Machine-learning estimates, not calculations

ML-estimated HSE06 run on zircon-type HfSiO4, S at a site normally held by O immediately neighbouring N at an interstitial site (remark: shallow levels aren't counted) finished: E(+4/+3) − E_VBM = 0.27 eV
ML-HSE06 run on bulk 2H-MoS2, Y on Mo's site next to interstitial H finished: binding energy (positive if they attract) (Y_Mo(-2) + H_i(+1) → Y_Mo–H_i(-1)) = 1.26 eV
ML-HSE06 run on zinc-blende CdTe, F atom occupying a Te site next to a Te vacancy finished: reaction energy gain for F_Te(-1) + v_Te(0) → F_Te–v_Te(-1) = 0.48 eV
ML-estimated r2SCAN run on TiO2 (P42/mnm), Fe_Ti bound to a nearest-neighbour Ti vacancy with charge -4, rutile finished: rate-limiting migration barrier = 1.79 eV
ML-estimated HSE06 run on zinc-blende GaP, complex of the Na_i defect and the S_P substitutional defect at nearest-neighbour separation finished: equilibrium binding energy at the valence band's top = -0.45 eV
estimated HSE06 run on bixbyite In2O3, complex of a C atom occupying an In site and a H_i interstitial finished: binding energy for all-neutral constituents = 1.32 eV
surrogate HSE06 run on C (Fd-3m), nearest-neighbour configuration of a vacant C site and Pd on the C sublattice finished: binding energy (positive if they attract) (Fermi level at the valence band's top) = 7.65 eV
ML-HSE06 run on β-Si3N4, Mn interstitial beside Li replacing a Si atom finished: binding energy (positive if they attract) (Li_Si(-2) + Mn_i(+1) → Li_Si–Mn_i(-1)) = 3.59 eV